Estimates for ideal, clean interfaces

ML-r2SCAN+rVV10 gives cubic YPt3(110) grown on β-ThCl4(101) (remark: this method failed a lab check: work of separation) a work of separation of 1.1 J/m².

ML-r2SCAN+rVV10 gives tetragonal CuAl2(110) grown on cubic LiZn(110) a work of separation of 2.1 J/m².

ML-r2SCAN+rVV10 gives cubic Laves phase YRh2(111) grown on cubic Li2S(111) (remark: this method failed a lab check: work of separation) a work of separation of 1.5 J/m².

ML-r2SCAN+rVV10 predicts that orthorhombic PtF4(110) grown on α-CaF2(111) has a work of separation of 0.8 J/m².

ML-r2SCAN+rVV10 gives full-Heusler Co2MnSn(100) grown on rhombohedral Sb2Te2Se(0001) (remark: this method failed a lab check: work of separation) a work of separation of 1.8 J/m².

ML-r2SCAN+rVV10 predicts that monoclinic Ni3Sn4(100) grown on tetragonal AcOBr(001) (remark: this method failed a lab check: work of separation) has a work of separation of 0.4 J/m².

ML-r2SCAN+rVV10 gives Pm-3m NbIr3(100) on Pnma SrNbO3(010) a work of separation of 4 J/m².

ML-r2SCAN+rVV10 gives cubic Sc3InN(110) grown on cubic RuTe2(100) (remark: this method failed a lab check: work of separation) a work of separation of 2.4 J/m².

ML-r2SCAN+rVV10 predicts that orthorhombic ZrSi(010) grown on tetragonal FePt(101) has a work of separation of 3.7 J/m².

ML-r2SCAN+rVV10 gives tetragonal Mo2B(101) grown on CsCl-type VTc(111) a work of separation of 5.8 J/m².

ML-r2SCAN+rVV10 gives Fm-3m Al(100) on R-3m BaSiF6(11-20) (remark: this method failed a lab check: work of separation) a work of separation of 0.2 J/m².

ML-r2SCAN+rVV10 gives Fm-3m NiO(100) on R-3m Sr3V2O8(01-15) a work of separation of 1 J/m².

ML-r2SCAN+rVV10 gives the Be(0001)–MoC(10−11) (tungsten carbide type) interface (remark: this method has passed no lab check, and failed one on pairs that react) a work of separation of 4 J/m².

ML-r2SCAN+rVV10 predicts that Mg(0001) on ZrN(001) (rock salt structure) (remark: this method has passed no lab check, and failed one on pairs that react) has a work of separation of 1.3 J/m².

ML-r2SCAN+rVV10 predicts that layered perovskite Ca3Ti2O7(110) grown on orthorhombic MgSiN2(010) has a work of separation of 2.1 J/m².

ML-r2SCAN+rVV10 predicts that the Mg(0001)–ReO3(110) (rhenium trioxide type) interface (remark: this method has passed no lab check, and failed one on pairs that react) has a work of separation of 2.2 J/m².

ML-r2SCAN+rVV10 gives cubic Mo3Ge(100) grown on tetragonal BiOCl(001) (remark: this method failed a lab check: work of separation) a work of separation of 0.8 J/m².

ML-r2SCAN+rVV10 predicts that the Ce(001)–Sr-terminated SrHfO3(101) (orthorhombic perovskite type) interface (remark: this method failed a lab check: a work of adhesion's change between two substrates) has a work of separation of 1.3 J/m².

ML-r2SCAN+rVV10 predicts that Cu3Au-type HfIr3(111) grown on monoclinic MoO2(100) has a work of separation of 2.8 J/m².

ML-r2SCAN+rVV10 gives I4/m Nb5Te4(110) on F-43m ErNiSb(110) (remark: this method failed a lab check: work of separation) a work of separation of 1.2 J/m².

ML-r2SCAN+rVV10 predicts that hexagonal Pt2B(0001) grown on face-centered cubic Rh(111) has a work of separation of 4.2 J/m².

ML-r2SCAN+rVV10 gives cubic TiRu(111) grown on cubic Si(100) (remark: this method failed a lab check: work of separation) a work of separation of 4.8 J/m².

ML-r2SCAN+rVV10 predicts that NaCl-type PaN(100) grown on monoclinic NbSe3(001) has a work of separation of 2.3 J/m².

ML-r2SCAN+rVV10 gives face-centered cubic Pb(111) grown on cubic InP(110) (remark: this method failed a lab check: work of separation) a work of separation of 0.7 J/m².

ML-r2SCAN+rVV10 gives Ti(0001) on LiNbO3(11−20) (lithium niobate structure) (remark: this method failed a lab check: a work of adhesion's change between two substrates) a work of separation of 3.5 J/m².

ML-r2SCAN+rVV10 gives cubic YPd3(100) grown on tetragonal TaRu(101) a work of separation of 4.1 J/m².

ML-r2SCAN+rVV10 gives AlB2-type YbSi2(10-11) grown on rhombohedral Zr3O(10-11) a work of separation of 2.6 J/m².

ML-r2SCAN+rVV10 predicts that hexagonal Na3As(0001) grown on B3 AlSb(110) has a work of separation of 0.4 J/m².

ML-r2SCAN+rVV10 predicts that cubic RbF(100) grown on cubic ZnSe(110) has a work of separation of 0.2 J/m².

ML-r2SCAN+rVV10 predicts that orthorhombic LaYO3(100) grown on tetragonal TlInTe2(110) has a work of separation of 1 J/m².

ML-r2SCAN+rVV10 gives the Fe(110)–Re-terminated ReB2(0001) (rhenium diboride type) interface (remark: this method has passed no lab check, and failed one on pairs that react) a work of separation of 5.4 J/m².

ML-r2SCAN+rVV10 gives orthorhombic V3B4(001) grown on hexagonal Si3N4(10-10) (remark: this method failed a lab check: work of separation) a work of separation of 3.5 J/m².